Predictions of a model fitted to DFT for known or invented materials (not simulated directly).

ML-r²SCAN run on Sr2ZnRhO6 (space group P21/c) finished: shear wave velocity = 2.95 km s⁻¹
ML-r2SCAN+U shifted to the HSE06 gap run on Ni2P2O7 (space group C2/c) finished: direct absorption coefficient at 589 nm = 0.0 per μm
ML-r²SCAN run on ZrPdZn (space group #12) finished: ρ = 8.59 g/cm^3
ML-r²SCAN run on Sc4B16Pt3Rh9 (space group P-4) finished: elastic constant C12 = 158 GPa